# Properties predicted by machine learning for known or invented materials (not simulated directly)

amorphous 75SiO$_2$–25Sc$_2$O$_3$ (mol%) by ML-r²SCAN (remark: a learned potential made the glass) → form. energy -3.19 eV/atom
amorphous La38Ti34Al28 oxide by ML-r²SCAN (remark: a learned potential made the glass) → form. energy -3.33 eV/atom